formula; symmetry; theory; figure of merit ρλ along the optimal transport axis [×10⁻¹⁶ Ω m²]
Ba₃CaSr; Cmcm; ML-r2SCAN meta-GGA; 48.3
Sn₂ZnPdBa; I4̄m2; ML-r2SCAN meta-GGA; 15.2
BeAg₆La₂; P3̄m1; ML-r2SCAN meta-GGA; 14.8
ScNbFe7Pb2; R-3m; ML-r2SCAN meta-GGA; 17.7
SrCa2Ti; Cmcm; ML-r2SCAN+rVV10; 41.1
PtMnAsO₆; P4̄; ML-r2SCAN+U; 179
Zr₄YK₆Se₁₀; R3̄m; ML-r2SCAN+rVV10; 27.5
SnMnCr₃V; P3m1; ML-r2SCAN meta-GGA; 19.2
TlAuCa; P6̄2m; ML-r2SCAN meta-GGA; 12.0
Ac₆As₃Se₂S; C2/m; ML-r2SCAN+rVV10; 23.3
Zr₄Mn₆SiW; R3m; ML-r2SCAN meta-GGA; 24.0
FeRh4Zn5; P4/mmm; ML-r2SCAN meta-GGA; 10.6
Se₄CrGa₂; I4/mcm; ML-r2SCAN meta-GGA; 87
Mg₂₁In₆CuAs₈Pt₃; R3̄; ML-r2SCAN meta-GGA; 42.5
ZnPdSrBa; R3m; ML-r2SCAN+rVV10; 27.4
Cu₃Pd₄La; P4/mmm; ML-r2SCAN meta-GGA; 18.8
W₃NbTa₆; P4/mmm; ML-r2SCAN meta-GGA; 5.35
NiFeGa₆La₂Ca; Cmcm; ML-r2SCAN meta-GGA; 24.4
Au₄Mg₄Ca₅Sr₅Ba₂; I4/m; ML-r2SCAN meta-GGA; 23.6
PdCoMn₂; C2/m; ML-r2SCAN meta-GGA; 14.2
Li2Ca7Mg3Ni9; C2/m; ML-r2SCAN meta-GGA; 17.4
Sn₄AgHf₃Ca₂; P4̄m2; ML-r2SCAN meta-GGA; 22.8
Ni₂Y₅; C2/c; ML-r2SCAN meta-GGA; 22.6
Pt₂Ca₂Si; C2/c; ML-r2SCAN meta-GGA; 11.8
Mn₇B₃; Pmm2; ML-r2SCAN meta-GGA; 18.1
Pb₃InCo₄Y₂; P4̄m2; ML-r2SCAN meta-GGA; 23.8
HfIr₂; Pmma; ML-r2SCAN meta-GGA; 13.8
In₃Fe₇; C2/m; ML-r2SCAN meta-GGA; 12.1
InTiTa₂N; P4/mmm; ML-r2SCAN meta-GGA; 14.9
La8Ni2Zn; C2/m; ML-r2SCAN meta-GGA; 21.3
Ni₃Ca₂OAs₄; P6̄m2; ML-r2SCAN meta-GGA; 13.2
Ga₅ZnSr₂; Cmcm; ML-r2SCAN meta-GGA; 20.5